Estimated by a model fitted to DFT

We ran estimated HSE06 on the Ge_Si-Te_N complex in β-Si3N4 and found that its binding energy evaluated at the conduction band's bottom is 0.47 eV.
When a vacant Zr site and one Y atom in place of a host Zr atom on neighbouring sites in HfZrO4 (Pc) (an ordered alloy) is calculated with ML-estimated HSE06, the complex binding energy, Y_Zr(-1) + v_Zr(-2) → Y_Zr–v_Zr(-3) is 0.05 eV.
When substitutional S on the C sublattice next to a N interstitial in diamond is calculated with ML-HSE06 (remark: shallow levels aren't counted), the 0/-1 level, VBM-referenced is 4.62 eV.
When vacancy-assisted B on Hf sites (with V_Hf) in charge state -5 in monoclinic HfO2 is calculated with surrogate r2SCAN, the activation energy for migration is 1.77 eV.
When the nearest-neighbour pair of an extra O atom between lattice sites and one C atom in place of a host N atom in wurtzite AlN is calculated with ML-estimated HSE06, the binding energy at E_F = mid-gap is 0.94 eV.
We ran ML-predicted HSE06 on a complex of B replacing a Si atom and Sn replacing a Si atom in 4H-SiC and found that its binding energy of the 0 complex is 0.24 eV.
When Zn replacing a Si atom beside substitutional Au on the Si sublattice in silicon is calculated with ML-estimated HSE06, the binding energy (positive if they attract) (between neutral defects) is 1.68 eV.
We ran ML-predicted HSE06 on the Li_Mg-Te_O complex in rock-salt MgO and found that its binding energy associated with Li_Mg(+1) + Te_O(+4) → Li_Mg–Te_O(+5) is 3.33 eV.
We ran ML-predicted HSE06 on an O vacancy beside a P_O substitution in bixbyite In2O3 (Ia-3) (remark: shallow levels aren't counted) and found that its +3/+1 charge-state transition energy above the VBM is 1.39 eV.
When interstitial N atoms carrying total charge -1 in ZrO2 (P21/c) (monoclinic) is calculated with estimated r2SCAN, the migration barrier is 1.88 eV.
When Cu on Ga's site next to interstitial vanadium (V, which isn't a vacancy) in zinc-blende GaAs (F-43m) is calculated with estimated HSE06 (remark: shallow levels aren't counted), the (-1/0) defect level above the top of the valence band is 0.91 eV.
When the Mg_Zn substitutional defect and an extra H atom between lattice sites side by side in InGaZnO4 (P2/m) (an ordered alloy) is calculated with ML-predicted HSE06, the charge-neutral pair binding energy is 0.03 eV.